# Predictions of a model fitted to DFT for possibly hypothetical materials (not first-principles results)

ML-r²SCAN+rVV10 run on Ag6In2Na3Rb3Se9 in R3c, rhombohedral finished: bulk modulus B = 27.9 GPa
ML-r²SCAN+U run on LaMnO6Se in P312, trigonal finished: bulk modulus B = 143 GPa
ML-DFT-r2SCAN run on GaN2SiTi4 in R-3, rhombohedral finished: bulk modulus B = 178 GPa
ML-DFT-r2SCAN run on Ca3Mg4Sr2 in P-3m1, trigonal finished: bulk modulus B = 21.5 GPa
ML-DFT-r2SCAN run on Hf6NZr2 in Fm-3m, cubic finished: bulk modulus B = 118 GPa
ML-DFT-r2SCAN run on NdCu2Sn2 in I4/mmm finished: bulk modulus B = 86 GPa
ML-DFT-r2SCAN run on Ta14FeCo in P4/mmm finished: bulk modulus B = 201 GPa
ML-r²SCAN+rVV10 run on Mg3S4V in Pm-3m, cubic finished: bulk modulus B = 86 GPa